| Compound | Symmetry | Case | Functional | Ionization energy of the deepest defect level, measured from the nearer band edge [eV] |
|---|---|---|---|---|
| InBP$_{2}$ | P$\bar{4}$m2, no. 115 | Co at an interstitial site | ML-r²SCAN, against HSE06's band edges | 0.437 |
| MgCdSi$_{2}$As$_{4}$ | I$\bar{4}$, no. 82 | Br at an interstitial site | ML-r²SCAN, against HSE06's band edges | 0.64 |
| barium zinc oxide (BaZn$_{2}$O$_{3}$) | Cmc2$_{1}$, no. 36 | H at an interstitial site | ML-r²SCAN, against HSE06's band edges | 0.397 |
| lanthanum hafnium tantalum oxide (LaHfTaO$_{6}$) | P$\bar{3}$1c, no. 163 | substitutional In on the Hf site | ML-r²SCAN, against HSE06's band edges | 0.99 |
| Si$_{3}$N$_{4}$ (silicon nitride) | P6$_{3}$/m, no. 176 | substitutional Rh on the Si site | ML-r²SCAN, against HSE06's band edges | 2.51 |
| ZnTe (zinc telluride) | P6$_{4}$22, no. 181 | substitutional Na on the Zn site | ML-r²SCAN+rVV10, against HSE06's band edges | 0.148 |
| Ba2ZnSe3 | Cc | K on Ba's site | ML-r²SCAN+rVV10, against HSE06's band edges | 0.459 |
| potassium lithium arsenide (KLi$_{2}$As) | Pmmn, no. 59 | Cu at an interstitial site | ML-r²SCAN, against HSE06's band edges | 0.302 |
| lithium magnesium aluminum phosphide (Li$_{3}$Mg$_{3}$AlP$_{4}$) | P6$_{3}$mc, no. 186 | substitutional Ti on the Al site | ML-r²SCAN, against HSE06's band edges | 0.67 |
| Ag2SiTe3 | Cmc21 | interstitial Ni | ML-r²SCAN, against HSE06's band edges | 0.334 |
| WS2 | P63/mmc | P on S's site | ML-r²SCAN+rVV10, against HSE06's band edges | 0.215 |